Surrogate-model predictions

The Cd_Hf-Lu_Hf associate in hafnia (HfO2) (Pca21) was studied in surrogate hybrid DFT (HSE06) (remark: shallow levels aren't counted), where its transition level above valence band (-1/-3) equals 1.46 eV.

The Cl_O-In_Zr associate in m-zirconium dioxide was studied in ML-predicted hybrid DFT (HSE06) (remark: shallow levels aren't counted), where its transition level above valence band (0/-1) equals 4.94 eV.